Estimated by a model fitted to DFT

crystal, system, method, binding energy of the complex formed via P_Hf(+1) + Ti_Hf(+1) → P_Hf–Ti_Hf(+2) [eV]
polar orthorhombic HfO2, Ti on the Hf sublattice with the P-on-Hf substitution as its nearest neighbour, ML-HSE06, 0.49